{"compound": "thallium manganese iodide TlMn₂I₅", "space_group": "Cmmm, #65", "method": "ML-r²SCAN, of the electrons alone, at long wavelengths", "birefringence Δn": 0.081}
{"compound": "beryllium copper oxide Be₃CuO₄", "space_group": "Cmmm, #65", "method": "ML-r²SCANh, of the electrons alone, at long wavelengths", "birefringence Δn": 0.124}
{"compound": "lutetium gallium oxide Lu₅Ga₁₁O₂₄", "space_group": "P2₁, #4", "method": "ML-HSE06 hybrid DFT", "birefringence Δn": 0.014}
{"compound": "MgYO(BO₃)", "space_group": "Pnma, #62", "method": "ML-r2SCAN meta-GGA", "birefringence Δn": 0.047}